{"compound": "interface of KTa₀.₅Sb₀.₅O₃ with KNbO₃, pseudomorphic on GdScO₃(001)", "method": "an ML model of a dielectric-dependent hybrid+SOC", "remark": "this method failed a lab check", "conduction band offset (KNbO₃ relative to KTa₀.₅Sb₀.₅O₃) [eV]": -1.67}